Estimates, from a fitted model

Each compound, then its ML-estimated modulus of rigidity [GPa]
Y2V2SiO10 = 58
CrCoTeO6 = 82
Al0.64Pt0.16Co6.32W0.88 = 98
ZrPd0.04Mo1.96 = 66
AlMoSi = 123
TaNbNi = 81
Sr3Ti2Mo4 = 23.5
TbAl3 = 49.5